Estimates from a network trained on simulations for materials that may not exist:

ML-r2SCAN gives PbCd2ZrO6 (P-1) an electron effective mass m* of 0.33 m0.
ML-r2SCAN gives Ba3Fe2SnO8 (P-3m1) an electron effective mass m* of 2.65 m0.
ML-r2SCAN predicts that GaAsO3 (R3m) has an electron effective mass m* of 0.44 m0.
ML-r2SCAN+U predicts that tetragonal TiSnMoO6 (P42nm) has an electron effective mass m* of 5.6 m0.
ML-r2SCAN+U predicts that tetragonal TbInO4 (I41/a) has an electron effective mass m* of 0.43 m0.
ML-r2SCAN+rVV10 predicts that monoclinic GeI2 (C2/c) has an electron effective mass m* of 0.38 m0.
ML-r2SCAN+rVV10 predicts that orthorhombic SrCaMgBi2 (Cmm2) has an electron effective mass m* of 0.29 m0.
ML-r2SCAN predicts that CsCeF5 (P21/c) has an electron effective mass m* of 48 m0.
ML-r2SCAN+rVV10 gives trigonal ordered Cs2K0.5Rb0.5GdBr6 (P3m1) an electron effective mass m* of 29 m0.
ML-r2SCAN+rVV10 predicts that triclinic MoLi4O4F6 (P-1) has an electron effective mass m* of 12.2 m0.
ML-r2SCAN predicts that trigonal MgZn2As2 (P-3m1) has an electron effective mass m* of 0.199 m0.
ML-r2SCAN+rVV10 gives triclinic C11H8Br4N3ORe (P-1) an electron effective mass m* of 8.0 m0.
ML-r2SCAN+rVV10 predicts that triclinic C26H20FeN10Au4S2 (P-1) has an electron effective mass m* of 3.5 m0.
ML-r2SCAN+rVV10 gives Rb2SrCl4 (I4/mmm) an electron effective mass m* of 0.46 m0.
ML-r2SCAN+rVV10 gives trigonal ordered Cs2Sr3As4.5P0.5 (P-31m) an electron effective mass m* of 0.62 m0.
ML-r2SCAN gives rhombohedral NaIn(SeO4)2 (R-3) an electron effective mass m* of 0.51 m0.